## AgPH2S4 in P1
ML-r2SCAN+rVV10 results
energy distance from the lowest conduction band to the next: 0.28 eV

## CaY<sub>2</sub>HfSe<sub>6</sub> in R-3m, no. 166
ML-r2SCAN results
energy distance from the lowest conduction band to the next: 0.07 eV

## C<sub>4</sub>H<sub>10</sub>BaN<sub>2</sub>O<sub>5</sub> in P-1, no. 2
ML-r2SCAN+rVV10 results
energy distance from the lowest conduction band to the next: 0.06 eV

## CdHf<sub>2</sub>O<sub>5</sub> in Cc, no. 9
ML-r2SCAN results
energy distance from the lowest conduction band to the next: 1.26 eV

## NaLuSe2 in P2/c
ML-r2SCAN results
energy distance from the lowest conduction band to the next: 0.42 eV

## C24H32Cl2Br8O2Au in P-1
ML-r2SCAN+rVV10 results
energy distance from the lowest conduction band to the next: 1.75 eV

## C<sub>26</sub>H<sub>18</sub>Cl<sub>6</sub>FeAs<sub>10</sub>S<sub>2</sub> in P-1, no. 2
ML-r2SCAN+rVV10 results
energy distance from the lowest conduction band to the next: 0.13 eV

## LaAuZnTe<sub>3</sub> in P2<sub>1</sub>/m, no. 11
ML-r2SCAN+rVV10 results
energy distance from the lowest conduction band to the next: 0.40 eV

## Sr<sub>2</sub>SnY<sub>2</sub>O<sub>7</sub> in P-42<sub>1</sub>m, no. 113
ML-r2SCAN results
energy distance from the lowest conduction band to the next: 0.82 eV

## Cs2SrV4Se12 in P4/mmm
ML-r2SCAN results
energy distance from the lowest conduction band to the next: 0.00 eV

## NaClF<sub>2</sub> in P6<sub>3</sub>/mmc, no. 194
ML-r2SCAN results
energy distance from the lowest conduction band to the next: 1.46 eV

## C11H12BrFN2O2 in P-1
ML-r2SCAN+rVV10 results
energy distance from the lowest conduction band to the next: 0.07 eV

## NaAcOBr2 in P4/nmm
ML-r2SCAN results
energy distance from the lowest conduction band to the next: 0.30 eV

## ordered Sn<sub>0.8</sub>Ge<sub>0.2</sub>Se in P4<sub>2</sub>/n, no. 86
ML-r2SCAN+rVV10 results
energy distance from the lowest conduction band to the next: 0.18 eV

## Er3O2F5 in Pnma
ML-r2SCAN results
energy distance from the lowest conduction band to the next: 0.37 eV

## Ca<sub>3</sub>ZnGe<sub>5</sub>O<sub>14</sub> in P321, no. 150
ML-r2SCAN results
energy distance from the lowest conduction band to the next: 2.14 eV

## Li<sub>12</sub>La<sub>8</sub>B<sub>12</sub>Se<sub>9</sub>S<sub>27</sub> in Pbam, no. 55
ML-r2SCAN results
energy distance from the lowest conduction band to the next: 0.01 eV

## MgTl2Hg2PbI6 in Cmcm
ML-r2SCAN+rVV10 results
energy distance from the lowest conduction band to the next: 0.22 eV

## Na<sub>2</sub>SnGeBr<sub>6</sub> in P-1, no. 2
ML-r2SCAN+rVV10 results
energy distance from the lowest conduction band to the next: 0.27 eV

## C<sub>13</sub>H<sub>11</sub>Br<sub>3</sub>O<sub>3</sub> in Pc, no. 7
ML-r2SCAN+rVV10 results
energy distance from the lowest conduction band to the next: 0.01 eV

## YAg<sub>3</sub>Ho<sub>2</sub>Te<sub>6</sub> in C2/m, no. 12
ML-r2SCAN+rVV10 results
energy distance from the lowest conduction band to the next: 0.21 eV

## TlPrW2O8 in P4/nnc
ML-r2SCAN results
energy distance from the lowest conduction band to the next: 0.03 eV

## LaAl(AcO<sub>3</sub>)<sub>2</sub> in R-3, no. 148
ML-r2SCAN results
energy distance from the lowest conduction band to the next: 0.16 eV

## Na<sub>3</sub>EuB<sub>11</sub>H<sub>32</sub> in P-1, no. 2
ML-r2SCAN results
energy distance from the lowest conduction band to the next: 0.28 eV